Predictions of a model fitted to DFT for materials that may not exist

## La5Nb2PRhSe10 in R-3m
ML-hybrid DFT (HSE06) results
predicted energy gap: 0.00 eV

## N₂W in Pbcn, #60, (1 1 1) surface plane, from the bulk band edges
ML-hybrid DFT (HSE06) results
E_vac − E_VBM: 6.38 eV

## BaTaNbP3S12 in P3
ML-hybrid DFT (HSE06) results
predicted energy gap: 1.23 eV

## PbZr0.25Hf0.75O3/La0.5Bi0.5In0.5Y0.5O3 on La0.5Bi0.5In0.5Y0.5O3(001)
an ML model of a dielectric-dependent hybrid + SOC results
remark: this method failed a lab check
valence band offset of PbZr₀.₂₅Hf₀.₇₅O₃ with respect to La₀.₅Bi₀.₅In₀.₅Y₀.₅O₃: 0.13 eV

## BiO₆Y₃ in R3̄, #148, (31̄2̄1) surface plane
ML-DFT (r2SCAN) results
surface energy: 0.98 J/m^2

## Ca(001) coating on ZrO2-ended BaZrO₃(001)
ML-r2SCAN+rVV10 results
remark: this method failed a lab check
work of interfacial separation per unit area: 1.27 J/m^2

## Ca₂MgPd₂ in C2/c, #15, (1 0 0) surface plane
ML-DFT (r2SCAN) results
surface energy: 0.87 J/m^2

## Cu₂Ir₃Pd₄ in C2/m, #12
ML-DFT (r2SCAN) results
plasma energy ħω_p: 3.88 eV

## stannite Ag₂S₄SiZn, (1 0 2) surface plane
ML-DFT (r2SCAN) results
surface energy: 0.43 J/m^2

## Nb₃Al₂C(110) grown on AgAlS₂(110)
ML-r2SCAN+rVV10 results
remark: this method failed a lab check
interface separation energy: 1.89 J/m^2

## TiN(001) coating on LaAlO₃(112̄0)
ML-r2SCAN+rVV10 with HSE06 band edges results
electron injection barrier: 0.80 eV

## Fe₄Ni₃Pt in Pmma, #51
ML-DFT (r2SCAN) results
plasma energy ħω_p: 5.52 eV

## a-AlLaO₃/GaSb heterojunction
ML-r2SCAN with hybrid band edges results
remark: a learned potential made the glass; this method failed a lab check
electron injection barrier: 2.48 eV

## As₂Cs₉O₁₂V in P2₁, #4, (1 0 1) surface plane
ML-DFT (r2SCAN) results
surface energy: 0.23 J/m^2

## CsPbSb in R3̄m, #166, (011̄8) surface plane
ML-DFT (r2SCAN) results
fluorine adsorption energy calculated with the r²SCAN functional: -1.19 eV

## GePb₂SrTe₄ in P321, #150
ML-HSEsol results
predicted energy gap: 1.23 eV